Estimates from a network trained on simulations for real and hypothetical materials (not simulated directly):

Compound	Space group	Case	Theory	Remark	(+1/0) level relative to the valence band maximum [eV]
La10Se19	P42/n, no. 86	F_Se defect	ML-r2SCAN+rVV10 with HSE06 band edges	further charges may be stable	1.0
O2Si	P212121, no. 19	V_O defect	ML-DD-RSH-CAM	further charges may be stable	4.5